Mo, Nb as a dilute alloying solute; ML-r2SCAN meta-GGA; solution energy relative to the elemental solute: -0.5 eV
Ag, Nb as a dilute alloying solute; ML-r2SCAN meta-GGA; solution energy relative to the elemental solute: 1.8 eV
W [Im-3m], dilute Li solute; ML-r2SCAN meta-GGA; solution energy relative to the elemental solute: 1.4 eV
Rh, Sc as a dilute alloying solute; ML-r2SCAN meta-GGA; solution energy relative to the elemental solute: -2.4 eV
face-centered cubic Zn, Zr as a dilute alloying solute; ML-r2SCAN meta-GGA; solution energy relative to the elemental solute: -0.6 eV
La [P63/mmc], Si as a dilute alloying solute; ML-r2SCAN meta-GGA; solution energy relative to the elemental solute: -1.0 eV
Nb [Im-3m], dilute Sn solute; ML-r2SCAN meta-GGA; solution energy relative to the elemental solute: -0.8 eV
Al [P63/mmc], dilute Pt solute; ML-r2SCAN meta-GGA; solution energy relative to the elemental solute: -2.1 eV
Sc [P63/mmc], Cr as a dilute alloying solute; ML-r2SCAN meta-GGA; solution energy relative to the elemental solute: 0.7 eV
Ni [Fm-3m], dilute Ti solute; ML-r2SCAN meta-GGA; solution energy relative to the elemental solute: -1.5 eV
Zr [P6/mmm], Si as a dilute alloying solute; ML-r2SCAN meta-GGA; solution energy relative to the elemental solute: -1.0 eV
Ru [P63/mmc], dilute Al solute; ML-r2SCAN meta-GGA; solution energy relative to the elemental solute: -0.6 eV
C [P63/mmc], As as a dilute alloying solute; ML-r2SCAN+rVV10; solution energy relative to the elemental solute: 6.1 eV
V [P63/mmc], Mn as a dilute alloying solute; ML-r2SCAN meta-GGA; solution energy relative to the elemental solute: -0.2 eV